Formula & Space group & System & Theory & Migration barrier [eV] \\
\hline
rhombohedral SeY2Zn & R-3m, #166 & Se vacancy migration, path: the easiest & ML-r2SCAN on a learned potential's paths & 2.08 \\
monoclinic AgAu4FO6 & C2, #5 & Ag vacancy migration, ion charge: 1, path: the easiest & ML-r2SCAN on a learned potential's paths & 0.96 \\